Machine-learning estimates, not calculations

We ran estimated HSE06 on In replacing a Ga atom next to a Zr atom occupying a Ga site in zinc-blende GaP and found that its pair binding energy at total charge -1 is 0.04 eV. We ran ML-HSE06 on interstitial Fe beside a Sb atom occupying a C site in 4H-SiC (space group P63mc) and found that its binding energy (positive if they attract) (Sb_C(+1) + Fe_i(0) → Sb_C–Fe_i(+1)) is 0.25 eV. When the nearest-neighbour pair of Na at an interstitial site and substitutional Be on the Ga site in hexagonal GaN is calculated with ML-HSE06, the association energy for Be_Ga(-1) + Na_i(+1) → Be_Ga–Na_i(0) is 0.85 eV. We ran ML-estimated HSE06 on an As_In substitution paired with substitutional Sr on the In sublattice in bixbyite In2O3 and found that its binding energy with the Fermi level at the conduction band's bottom is 0.54 eV. We ran ML-HSE06 on the nearest-neighbour configuration of B on the Si sublattice and substitutional As on the O site in α-quartz SiO2 (space group P3221) and found that its association energy for As_O(+1) + B_Si(-1) → As_O–B_Si(0) is 3.09 eV. When Be on the Ti sublattice adjacent to N at a site normally held by O in rutile TiO2 is calculated with estimated HSE06, the binding energy (positive if they attract) (Be_Ti(-2) + N_O(+7) → Be_Ti–N_O(+5)) is 2.4 eV. When the Sn_C-Co_i pair in cubic diamond (C) is calculated with ML-estimated HSE06, the binding energy associated with Sn_C(0) + Co_i(-1) → Sn_C–Co_i(-1) is 1.23 eV. We ran ML-estimated HSE06 on the Fe_Mo-Ni_i pair in 2H-MoS2 (space group P63/mmc) and found that its binding energy in the neutral charge state is 0.07 eV. We ran ML-predicted HSE06 on substitutional Mg on the Ga site paired with the Lu_Ga substitutional defect at nearest-neighbour distance in cubic GaAs and found that its binding energy associated with Lu_Ga(0) + Mg_Ga(-1) → Lu_Ga–Mg_Ga(-1) is 0 eV. When Ga at a B site paired with a Mn interstitial in BN (space group F-43m) is calculated with surrogate HSE06, the binding energy (positive if they attract) (Ga_B(0) + Mn_i(0) → Ga_B–Mn_i(0)) is 0.73 eV. When Fe on Al's site next to Na on Al's site in α-Al2O3 (space group R-3c) is calculated with surrogate HSE06, the binding energy for Fe_Al(0) + Na_Al(0) → Fe_Al–Na_Al(0) is 1.33 eV. When one K atom in an interstitial position immediately neighbouring Be substituting for In in zinc-blende InP is calculated with estimated HSE06, the neutral complex dissociation energy is 1.8 eV. We ran ML-predicted HSE06 on Fe occupying one Sr site directly beside an extra H atom between lattice sites in tetragonal SrTiO3 and found that its fixed-charge binding energy for Fe_Sr(+1) + H_i(+1) → Fe_Sr–H_i(+2) is 0.29 eV. When the first-neighbour pair formed by Re on the Ga sublattice and Mo at a site normally held by Ga in β-Ga2O3 is calculated with ML-predicted HSE06, the binding energy (positive if they attract) (Mo_Ga(0) + Re_Ga(+1) → Mo_Ga–Re_Ga(+1)) is 0.21 eV. We ran ML-predicted HSE06 on a vacant O site beside Ga on the La site in rhombohedral LaAlO3 and found that its fixed-charge binding energy (q = +3) is 0.42 eV. We ran ML-predicted HSE06 on Lu occupying one Hf site adjacent to W substituting for Hf in ferroelectric orthorhombic HfO2 and found that its energy lowering upon pairing, Lu_Hf(-1) + W_Hf(-3) → Lu_Hf–W_Hf(-4) is -0.29 eV. When a single Re atom replacing Cu paired with substitutional Hf on the Cu site at nearest-neighbour distance in Cu2O (space group Pn-3m) is calculated with estimated HSE06, the binding energy for Hf_Cu(+1) + Re_Cu(+1) → Hf_Cu–Re_Cu(+2) is -0.18 eV. When a complex of one Ti atom in place of a host B atom and a single As atom replacing B at nearest-neighbour separation in zinc-blende BAs is calculated with ML-predicted HSE06, the fixed-charge binding energy (q = 0) is 0.34 eV. When the 1NN complex of H at an interstitial site with C at a site normally held by Te in ZnTe (space group F-43m) is calculated with ML-estimated HSE06, the binding energy (positive if they attract) (Fermi level at the conduction band's bottom) is -0.08 eV. We ran ML-predicted HSE06 on a single Cl atom replacing O adjacent to an empty Si lattice site in zircon (ZrSiO4) and found that its binding energy (attraction positive) for Cl_O(+2) + v_Si(0) → Cl_O–v_Si(+2) is 4.11 eV. We ran ML-estimated HSE06 on the 1NN complex of In occupying one Si site with an extra Cl atom between lattice sites in Si-I and found that its binding energy for all-neutral constituents is 1.66 eV. When an extra, interstitial N atom beside Cl in place of one O atom in wurtzite ZnO (space group P63mc) is calculated with ML-predicted HSE06, the binding energy (positive if they attract) (Cl_O(+1) + N_i(-1) → Cl_O–N_i(0)) is 0.59 eV. When the nearest-neighbour pair of C at a site normally held by S and Cl on the S sublattice in zinc-blende ZnS is calculated with ML-estimated HSE06, the association energy for C_S(-1) + Cl_S(+1) → C_S–Cl_S(0) is 0.58 eV.